{"compound": "SrZrO3/BaSnO3 on Ba0.5Ca0.5Zr0.5Hf0.5O3(001)", "method": "an ML model of a dielectric-dependent hybrid+SOC", "remark": "this method failed a lab check", "hole barrier from the first layer into the second [eV]": 0.01}
{"compound": "Al3 C6 Ga1 N12", "space_group": "#26", "system": "Al–Ga exchange defect, charge: 0", "method": "ML-r²SCAN", "energy to exchange two nearby atoms [eV]": -0.13}
{"compound": "F1 H11 O1 Se15", "space_group": "#9", "method": "ML-r²SCAN+rVV10", "hole mass [m_e]": 4.3}
{"compound": "Ga5 La3 O14 Zr1", "space_group": "#6", "method": "ML-r²SCAN", "predicted band gap [eV]": 4.15}
{"compound": "K1 Pt1 Rb1", "space_group": "#62", "method": "ML-r²SCAN+rVV10", "shear modulus [GPa]": 8.3}
{"compound": "Hf-Si-Y-La-O glass (cation ratio Hf:Si:Y:La = 41:39:13:7)", "method": "ML-r²SCAN with HSE06's shift", "remark": "a learned potential made the glass; this method failed a lab check", "predicted Tauc gap [eV]": 5.98}
{"compound": "Rb3Au5In", "space_group": "Imma", "system": "(101) surface", "method": "an ML model of the study of adsorption in HSE06 (starting from r²SCAN+rVV10's structures)", "adsorption energy of CO by HSE06 [eV]": -0.79}
{"compound": "Ca2 Mn1 O3", "space_group": "#164", "method": "ML-r²SCAN+U", "shear modulus [GPa]": 73}
{"compound": "Co3 Ga2 La2 Mg6 O18", "space_group": "#15", "method": "ML-r²SCAN", "remark": "without LO-TO splitting", "highest zone-center phonon [cm⁻¹]": 718}
{"compound": "B7 Hg3 Ta4 Ti3(10-11) surface", "space_group": "#164", "method": "ML-RPBE", "adsorption energy of H by RPBE [eV]": -0.73}
{"compound": "1L WSSe (S side down) on a TiS2 electrode", "method": "ML-r²SCAN+rVV10", "unrelaxed work of separation [J/m²]": 0.29}
{"compound": "amorphous Al52Si38B10 oxide", "method": "ML-r²SCAN+rVV10", "remark": "a learned potential made the glass", "Young's modulus [GPa]": 91}
{"compound": "amorphous Si88Ba12 oxynitride with 39% N", "method": "ML-r²SCAN+rVV10", "remark": "a learned potential made the glass", "density [g/cm³]": 3.07}
{"compound": "Ba2Er3Co2Ge6C2", "space_group": "P1", "method": "ML-r²SCAN", "phonon-limited resistivity at 300 K [μΩ cm]": 73}
{"compound": "CoAl(110)–orthorhombic perovskite-structured LaGaO3(100) interface", "method": "ML-r²SCAN+rVV10", "remark": "this method failed a lab check", "work of separation [J/m²]": 1.69}
{"compound": "Ni1 O5 Sr2 Ti1", "space_group": "#123", "system": "Br substituting for O (Br_{O})", "method": "ML-r²SCAN with HSE06 band edges", "remark": "further charges may be stable", "transition level above valence band (+1/0) [eV]": 2.61}